Task: estimate the ML-r2SCAN+rVV10 with HSE06 band edges result for S_Ba in BaLi2S2 in I4/mmm, No. 139 (defect formation energy minimized over growth conditions) (remark: further charges may be stable).
Answer: midgap formation energy 2.04 eV

Q: What does an ML model of the study of a defect (r2SCAN+rVV10, against HSE06's band edges) give for Pt_i in TiTeSe4 in C2/m, No. 12 (remark: further charges may be stable)?
A: The defect formation energy for a midgap Fermi level, minimized over the allowed atomic chemical potentials is 1.39 eV.

Q: What does an ML model of the study of a defect (r2SCAN, against HSE06's band edges) give for Tl_i in TiHf7O16 in P1, No. 1 (remark: further charges may be stable)?
A: The defect formation energy for a midgap Fermi level, minimized over the allowed atomic chemical potentials is 4.25 eV.

Task: estimate the ML-r2SCAN+rVV10 with HSE06 band edges result for V_Ga in In3GaN4 in P-43m, No. 215 (defect formation energy minimized over growth conditions) (remark: further charges may be stable).
Answer: midgap formation energy 4.79 eV

Q: What does an ML model of the study of a defect (r2SCAN+rVV10, against HSE06's band edges, with one trapped carrier's self-interaction removed) give for Y_Cd in Be3ZnCd4S8 in Pc, No. 7 (remark: further charges may be stable)?
A: The defect formation energy for a midgap Fermi level, minimized over the allowed atomic chemical potentials is 0.88 eV.

Q: What does ML-r2SCAN+rVV10 with HSE06 band edges give for Pr on Ba's site in Ba2BeAs2 in Cmc21 (in the growth that favours it most) (remark: further charges may be stable)?
A: The midgap formation energy is 0.16 eV.

Task: estimate the ML-r2SCAN+rVV10 with HSE06 band edges result for P_Se in Mg2TeSe in Cm, No. 8 (defect formation energy minimized over growth conditions) (remark: further charges may be stable).
Answer: midgap formation energy 0.59 eV

Task: estimate the ML model of the study of a defect (r2SCAN+rVV10, against HSE06's band edges) result for Sn on Sb's site in SbS2 in C2/m (remark: further charges may be stable).
Answer: defect formation energy for a midgap Fermi level, minimized over the allowed atomic chemical potentials 0.29 eV

Task: estimate the ML-r2SCAN with HSE06 band edges result for Te on Zn's site in ZnTe in P63mc (in the growth that favours it most) (remark: further charges may be stable).
Answer: midgap formation energy 1.86 eV

Q: What does ML-r2SCAN+rVV10 with HSE06 band edges give for Na_Cd in CdNaSbS3 in C2/c, No. 15 (defect formation energy minimized over growth conditions) (remark: further charges may be stable)?
A: The midgap formation energy is 0.03 eV.

Task: estimate the ML-r2SCAN with HSE06 band edges result for Al_Si in Pr4Na5Si4O16F in I-4, No. 82 (defect formation energy minimized over growth conditions) (remark: further charges may be stable).
Answer: midgap formation energy 0.12 eV

Q: What does an ML model of the study of a defect (r2SCAN, against HSE06's band edges) give for interstitial Hg in BaTi4O9 in Pmmn (remark: further charges may be stable)?
A: The defect formation energy for a midgap Fermi level, minimized over the allowed atomic chemical potentials is 1.15 eV.